Surrogate-model predictions

According to estimated r2SCAN+rVV10, the cubic Mo₃Ge(100)/orthorhombic Ca₂Si(001) interface (remark: this method failed a lab check: work of separation) has an interfacial work of separation of 2.27 J/m^2.

At the estimated r2SCAN+rVV10 level, the tetragonal BaTiO₃(100)/hexagonal LaSeF(101̄0) interface shows an interfacial work of separation of 0.89 J/m^2.

At the estimated r2SCAN+rVV10 level, the tetragonal Ta₄N₅(100)/tetragonal TiSb₂(101) interface shows an interfacial work of separation of 1.98 J/m^2.

According to estimated r2SCAN+rVV10, the A15 W(110)/CrSi2-type NbGe₂(101̄0) interface has an interfacial work of separation of 5.18 J/m^2.

At the estimated r2SCAN+rVV10 level, P42/mnm V8N(110) on Pm-3m RbAu(110) (remark: this method failed a lab check: work of separation) shows an interfacial work of separation of 1.65 J/m^2.

At the estimated r2SCAN+rVV10 level, the monoclinic Ni₃Sn₄(100)/D03 Fe₃Si(100) interface shows an interfacial work of separation of 3.87 J/m^2.

According to estimated r2SCAN+rVV10, the cubic PbS(100)/cubic FeSi(100) interface has an interfacial work of separation of 1.91 J/m^2.

According to estimated r2SCAN+rVV10, Cc Cu2SiS3(010) on Fm-3m CoO(100) has an interfacial work of separation of 0.78 J/m^2.

At the estimated r2SCAN+rVV10 level, the rutile-type IrO₂(100)/tetragonal CuMnAs(100) interface shows an interfacial work of separation of 3.17 J/m^2.

According to estimated r2SCAN+rVV10, the cubic LaRh₂(110)/orthorhombic ZnGeN₂(010) interface (remark: this method failed a lab check: work of separation) has an interfacial work of separation of 2.49 J/m^2.

At the estimated r2SCAN+rVV10 level, the face-centered cubic Al(100)/hexagonal NdGa₂(101̄1) interface shows an interfacial work of separation of 1.99 J/m^2.

At the estimated r2SCAN+rVV10 level, the trigonal BaMg₂Bi₂(0001)/hexagonal MoTe₂(0001) interface shows an interfacial work of separation of 0.4 J/m^2.

At the estimated r2SCAN+rVV10 level, the hexagonal Nb₂GaC(0001)/hexagonal Tb(101̄0) interface shows an interfacial work of separation of 3.24 J/m^2.

According to estimated r2SCAN+rVV10, the hexagonal WN(0001)/anosovite-type Ta₃N₅(001) interface (remark: this method failed a lab check: work of separation) has an interfacial work of separation of 3.97 J/m^2.

At the estimated r2SCAN+rVV10 level, Pm-3m Pd3Sn(110) on Pm-3m ScAl3(110) shows an interfacial work of separation of 4.44 J/m^2.

At the estimated r2SCAN+rVV10 level, the cubic Cu₃Au(100)/trigonal Tm₂O₂S(0001) interface (remark: this method failed a lab check: work of separation) shows an interfacial work of separation of 1.46 J/m^2.

At the estimated r2SCAN+rVV10 level, the AlB2-type ThNi₂(101̄1)/NaCl-type ThP(100) interface shows an interfacial work of separation of 2.14 J/m^2.

According to estimated r2SCAN+rVV10, Fm-3m ZrC(100) on Pm-3n V3Sb(100) has an interfacial work of separation of 3.51 J/m^2.

According to estimated r2SCAN+rVV10, the hexagonal ZrNi₃(101̄0)/orthorhombic MoGe₂(100) interface has an interfacial work of separation of 3.75 J/m^2.

According to estimated r2SCAN+rVV10, Pm-3m YbIn(110) on P-6m2 TaN(10-11) has an interfacial work of separation of 2.87 J/m^2.

At the estimated r2SCAN+rVV10 level, the orthorhombic Ru₄Si₃(001)/trigonal Rb₂PtC₂(101̄0) interface (remark: this method failed a lab check: work of separation) shows an interfacial work of separation of 0.57 J/m^2.

According to estimated r2SCAN+rVV10, the body-centered cubic Na(110)/hexagonal BaAgP(112̄0) interface (remark: this method failed a lab check: work of separation) has an interfacial work of separation of 0.73 J/m^2.

At the estimated r2SCAN+rVV10 level, the cubic LaPb₃(100)/rhombohedral CuGaO₂(112̄0) interface (remark: this method failed a lab check: work of separation) shows an interfacial work of separation of 1.77 J/m^2.

According to estimated r2SCAN+rVV10, P63/mmc BN(0001) on I4/mmm Sr4P2O(110) has an interfacial work of separation of 0.32 J/m^2.

According to estimated r2SCAN+rVV10, the monoclinic Ba₂ZnO₃(001)/chalcopyrite MgGeP₂(001) interface has an interfacial work of separation of 1.44 J/m^2.

According to estimated r2SCAN+rVV10, P-62m Pd2Ge(11-21) on C2/m Hf2Te(001) has an interfacial work of separation of 1.84 J/m^2.

At the estimated r2SCAN+rVV10 level, the orthorhombic CaAg(111)/cubic Sc₄C₃(110) interface (remark: this method failed a lab check: work of separation) shows an interfacial work of separation of 1.68 J/m^2.

According to estimated r2SCAN+rVV10, the CaCu5-type ThIr₅(112̄1)/hexagonal Nb₃Se₄(101̄0) interface has an interfacial work of separation of 2.31 J/m^2.

At the estimated r2SCAN+rVV10 level, the hexagonal LaGa₂(101̄1)/hexagonal Mg(101̄0) interface shows an interfacial work of separation of 1.51 J/m^2.

According to estimated r2SCAN+rVV10, the hexagonal Ti(101̄0)/rhombohedral NaInS₂(101̄4) interface (remark: this method failed a lab check: work of separation) has an interfacial work of separation of 2.66 J/m^2.

At the estimated r2SCAN+rVV10 level, Pnma PbCl2(100) on Fm-3m MgO(100) shows an interfacial work of separation of 0.27 J/m^2.

According to estimated r2SCAN+rVV10, the hexagonal Nd(0001)/cubic BeSe(111)A interface (remark: this method failed a lab check: work of separation) has an interfacial work of separation of 1.93 J/m^2.